Values estimated by a neural network for real and hypothetical materials:

| Formula | Method | Remark | Mean coordination |
|---|---|---|---|
| Al20Mo46Nb17Ti17 glass | ML-r2SCAN | a learned potential made the glass | 12.7 |
| amorphous As18Ge34Hf48 | ML-r²SCAN+rVV10 | a learned potential made the glass | 9.4 |
| amorphous As6S63Sb31 | ML-r²SCAN+rVV10 | a learned potential made the glass | 2.5 |
| B8Fe83Mo9 glass | ML-r2SCAN | a learned potential made the glass | 12.5 |
| Fe52P10Si22Y16 glass | ML-r2SCAN | a learned potential made the glass | 11.4 |
| amorphous In12Se9Te79 | ML-r²SCAN+rVV10 | a learned potential made the glass | 2.6 |
| amorphous As20S26Sb33Se21 | ML-r²SCAN+rVV10 | a learned potential made the glass | 2.6 |
| amorphous Si65W35 (mass density 2.261 g cm⁻³) | ML-r²SCAN+rVV10 | a learned potential made the glass; the potential biases the coordination | 5.7 |
| amorphous Hf39Si19S42 | ML-r²SCAN+rVV10 | a learned potential made the glass | 6.9 |
| amorphous Si0.57C0.29H0.14 (mass density 1.983 g cm⁻³) | ML-r²SCAN+rVV10 | a learned potential made the glass; the potential biases the coordination | 3.8 |
| amorphous W61Mo39 | ML-r2SCAN | a learned potential made the glass | 12.9 |
| amorphous C0.72B0.16H0.12 (mass density 1.839 g cm⁻³) | ML-r²SCAN+rVV10 | a learned potential made the glass; the potential biases the coordination | 3.2 |
| amorphous Fe67Ga18P15 | ML-r2SCAN | a learned potential made the glass | 12.0 |
| amorphous Al43Ge4S41Se12 | ML-r²SCAN+rVV10 | a learned potential made the glass | 4.0 |
| amorphous Ga61Ge11Te28 | ML-r²SCAN+rVV10 | a learned potential made the glass | 4.0 |
| amorphous As43Sb22Se35 | ML-r²SCAN+rVV10 | a learned potential made the glass | 2.7 |